Estimated by a model fitted to DFT

silicon, phosphorus on the silicon site next to palladium replacing a silicon atom by ML-estimated HSE06 => stabilization energy of the pair in P_Si(+1) + Pd_Si(-1) → P_Si–Pd_Si(0) 0.85 eV
wurtzite GaN, Sr on Ga's site next to interstitial O by ML-predicted HSE06 => binding energy associated with Sr_Ga(0) + O_i(+1) → Sr_Ga–O_i(+1) 1.17 eV
bixbyite In2O3, S on O's site next to Sr on In's site by estimated HSE06 => binding energy (positive if they attract) (Fermi level at the host's own trapped hole's level) 2.28 eV
quartz (SiO2) in P3221, Ge on Si's site next to Na on Si's site by ML-predicted HSE06 => fixed-charge binding energy for Ge_Si(0) + Na_Si(-3) → Ge_Si–Na_Si(-3) 0.11 eV
polar orthorhombic HfO2, Si-on-Hf substitution paired with substitutional P on the Hf site at nearest-neighbour distance by ML-HSE06 => association energy for P_Hf(+1) + Si_Hf(0) → P_Hf–Si_Hf(+1) 0.98 eV
theta-Al2O3 in C2/m, Na_Al-P_Al pair by estimated HSE06 => binding energy of the -2 complex 0.46 eV
monoclinic ZrO2 in P21/c, K_Zr-Y_Zr pair by surrogate HSE06 => binding energy of the pair in charge state 0 0.47 eV
ZnTe in F-43m, first-neighbour pair formed by an interstitial K atom and Li at a site normally held by Zn by ML-predicted HSE06 => equilibrium binding energy at the conduction band's bottom 0.52 eV